Estimates for ideal, clean interfaces

SnO₂(110) on an Ag₂GeS₃(100) substrate / ML-predicted r2SCAN+rVV10 / work of separation (WoS): 0.43 J/m^2
YB₁₂(111) on a ScB₂(101̄1) substrate / ML-predicted r2SCAN+rVV10 / work of separation (WoS): 4.51 J/m^2
Co₂AlSi₂(0001) on an Al₄CO₄(110) substrate / ML-predicted r2SCAN+rVV10 (remark: this method failed a lab check: work of separation) / work of separation (WoS): 1.01 J/m^2
Fm-3m ThGe(100) on P42/mnm ZnSb2O6(100) / ML-predicted r2SCAN+rVV10 (remark: this method failed a lab check: work of separation) / work of separation (WoS): 2.86 J/m^2
CaSO₄(001) on a Sb₂TeSe₂(0001) substrate / ML-predicted r2SCAN+rVV10 / work of separation (WoS): 0.24 J/m^2
HfH₂(112) on a Sn(101) substrate / ML-predicted r2SCAN+rVV10 / work of separation (WoS): 1.82 J/m^2
Pnnm CuSe2(010) on R-3m KSmS2(10-14) / ML-predicted r2SCAN+rVV10 (remark: this method failed a lab check: work of separation) / work of separation (WoS): 0.4 J/m^2
Y₂BiO₂(001) on a ZrOS(110) substrate / ML-predicted r2SCAN+rVV10 (remark: this method failed a lab check: work of separation) / work of separation (WoS): 1.8 J/m^2
NbIr₃(110) on a KMgH₃(100) substrate / ML-predicted r2SCAN+rVV10 (remark: this method failed a lab check: work of separation) / work of separation (WoS): 1.12 J/m^2
NiGe(001) on a PdCu₃(100) substrate / ML-predicted r2SCAN+rVV10 / work of separation (WoS): 3.02 J/m^2
Pm-3m FeNi3(110) on P63/mmc InSe(0001) / ML-predicted r2SCAN+rVV10 (remark: this method failed a lab check: work of separation) / work of separation (WoS): 1.49 J/m^2
HfSi₂(010) on an YZn(100) substrate / ML-predicted r2SCAN+rVV10 / work of separation (WoS): 3.92 J/m^2
Th(110) on a rhombohedral Al₂O₃(011̄2) substrate / ML-predicted r2SCAN+rVV10 (remark: this method failed a lab check: work of separation) / work of separation (WoS): 1.33 J/m^2
LaSe(100) on a SrAgP(101̄4) substrate / ML-predicted r2SCAN+rVV10 (remark: this method failed a lab check: work of separation) / work of separation (WoS): 0.9 J/m^2
Cmcm NbB(111) on Fm-3m Pb(100) / ML-predicted r2SCAN+rVV10 / work of separation (WoS): 1.86 J/m^2
Pd(001)/Ti₂N(110) / ML-predicted r2SCAN+rVV10 (remark: this method has passed no lab check, and failed one on pairs that react) / interfacial cleavage energy: 4.49 J/m^2
Fm-3m Al(110) on R-3m NaTmS2(0001) / ML-predicted r2SCAN+rVV10 (remark: this method failed a lab check: work of separation) / work of separation (WoS): 0.6 J/m^2
ScB₂(101̄1) on a PtSi(100) substrate / ML-predicted r2SCAN+rVV10 / work of separation (WoS): 3.14 J/m^2
Ti₃Al(101̄0) on a GaPO₄(101̄0) substrate / ML-predicted r2SCAN+rVV10 (remark: this method failed a lab check: work of separation) / work of separation (WoS): 2.27 J/m^2
Fm-3m Rh(100) on R-3m RbLuS2(10-11) / ML-predicted r2SCAN+rVV10 (remark: this method failed a lab check: work of separation) / work of separation (WoS): 1.48 J/m^2
CuTe(001) on an InSbS₃(001) substrate / ML-predicted r2SCAN+rVV10 (remark: this method failed a lab check: work of separation) / work of separation (WoS): 0.27 J/m^2
Pm-3m YPd3(111) on P63/mmc Re(10-11) / ML-predicted r2SCAN+rVV10 / work of separation (WoS): 4.14 J/m^2
LaCu₂(101̄1) on a Ho(0001) substrate / ML-predicted r2SCAN+rVV10 / work of separation (WoS): 2.41 J/m^2
RuO₂(110) on a ZrRu(110) substrate / ML-predicted r2SCAN+rVV10 / work of separation (WoS): 4.41 J/m^2
AlPO₄(101̄0) on a Nb₂O₅(100) substrate / ML-predicted r2SCAN+rVV10 / work of separation (WoS): 1.13 J/m^2
Pt₂B(0001) on a LaGa₂(0001) substrate / ML-predicted r2SCAN+rVV10 / work of separation (WoS): 3.45 J/m^2
Mo₃B₂(201) on a RbErS₂(101̄4) substrate / ML-predicted r2SCAN+rVV10 (remark: this method failed a lab check: work of separation) / work of separation (WoS): 1.29 J/m^2
RuP₂(101) on a Cu₂CdGeTe₄(001) substrate / ML-predicted r2SCAN+rVV10 / work of separation (WoS): 1.38 J/m^2
CoSi₂(111) on a LaBi(100) substrate / ML-predicted r2SCAN+rVV10 / work of separation (WoS): 1.54 J/m^2
TbMg(100) on a body-centered cubic W(110) substrate / ML-predicted r2SCAN+rVV10 / work of separation (WoS): 3.4 J/m^2
Pm-3m TiRe(100) on Pm-3n Cr3Si(110) / ML-predicted r2SCAN+rVV10 / work of separation (WoS): 6.21 J/m^2
NaTmS₂(101̄4) on a NaMgF₃(101) substrate / ML-predicted r2SCAN+rVV10 / work of separation (WoS): 1.05 J/m^2